- P42/mnm ZnF2(101) on R-3m Bi2Te2Se(0001): ML-r²SCAN+rVV10 (remark: this method failed a lab check) work per unit area to separate the interface into two free surfaces 0.30 J/m2
- AgGe2 [Cmcm], (001) surface: ML-r²SCAN surface formation energy 0.60 J/m2
- amorphous Al55Se45 oxide: an ML model of a learned potential mass density ρ$_m$ 3.26 g/cm3
- Mg$_2$GePuO$_6$ [No. 12]: ML-r²SCAN estimated band gap 1.03 eV